Compound  Space group  System  Method  Remark  Result
Ho3Sc2P3W6N22  P-1, #2  -  ML-hybrid DFT (HSE06)  4f levels left out  predicted band gap 2.51 eV
junction between GaP0.0625As0.9375 and GaP0.1875As0.8125 on a (110) GaP substrate  -  -  ML-HSE06 + spin-orbit coupling  this method failed a lab check  electron barrier from the first layer into the second 0.05 eV
NaLiSi2O4  P-3m1  -  ML-DFT (r2SCAN)  -  formation energy -2.48 eV/atom
HfN2  I4/mcm, #140  -  ML-r2SCAN+rVV10  -  bulk modulus 286 GPa
SrMoO3(TeO3)  P-1, #2  -  ML-DFT (r2SCAN)  -  formation energy -2.17 eV/atom
SrSnS2  Pnma  -  ML-r2SCAN+rVV10  -  predicted band gap 1.48 eV
Th3W4N12  Im-3, #204  -  ML-hybrid DFT (HSE06)  -  predicted band gap 0.84 eV
Ti3NbRu4  Pm-3m, #221  neutral Nb vacancy (VNb), Nb-rich conditions  ML-DFT (r2SCAN)  -  formation energy 2.34 eV
HfZrNi4In2  P-6m2, #187  -  ML-DFT (PBEsol)  -  resistivity at 300 K 28.6 μΩ cm
junction between In0.0625Al0.5Ga0.4375Sb and Al0.5Ga0.5As0.5Sb0.5 on a (001) InAs substrate  -  -  ML-HSE06 + spin-orbit coupling  this method failed a lab check  hole barrier from the first layer into the second 0.21 eV
TiO(SO4)  P212121  (100) surface  ML-DFT (r2SCAN)  -  ionization potential 8.99 eV
film of MAX-phase Ti2AlN(0001) on orthorhombic MgB4(001)  -  -  ML-r2SCAN+rVV10  this method failed a lab check  work of separation 4.35 J/m²
amorphous Co54Ti46 oxide  -  -  ML-r2SCAN with HSE06's shift  a learned potential made the glass; this method failed a lab check  predicted Tauc gap 3.87 eV
Zn2Ti2O7  P-1, #2  -  ML-r2SCAN+U  -  formation energy -2.36 eV/atom
Y(CN2)F  Cmcm  (041) surface  ML-DFT (r2SCAN)  -  surface energy 0.72 J/m2
AgNbO3/KNbO3 on Ba0.5Sr0.5Zr0.25Ge0.75O3(001)  -  -  an ML model of a dielectric-dependent hybrid + spin-orbit coupling  this method failed a lab check  electron barrier from the first layer into the second -0.03 eV
film of cubic SrTl(111) on hexagonal ZnO(10-10)  -  -  ML-r2SCAN+rVV10  this method failed a lab check  work of separation 1.61 J/m²
amorphous 83Al2O3-5.7La2O3-11.3ZnO (mol%)  -  -  ML-r2SCAN+rVV10  a learned potential made the glass  density 3.54 g/cm³
NiAl3  P3m1  -  ML-hybrid DFT (HSE06)  -  predicted band gap 0.00 eV
La5CoSe4  I4/mmm, #139  -  ML-hybrid DFT (HSE06)  -  predicted band gap 0.00 eV
Ru host with Co solute at T = 450 K  -  -  ML-DFT (r2SCAN)  -  free energy of segregation to grain boundaries -0.33 eV
Y2PtAs2  R-3m, #166  -  ML-DFT (r2SCAN)  -  formation energy -1.48 eV/atom
TaNb2Zn6Ga3Ag12Se24  R3m  -  ML-DFT (r2SCAN)  -  formation energy -0.51 eV/atom
cubic Mg2Sn(110) on a rhombohedral Ba2NF(01-12) substrate, coincidence cell 2  -  -  ML-r2SCAN+rVV10 with HSE06 band edges  -  valence offset (film less substrate) 0.89 eV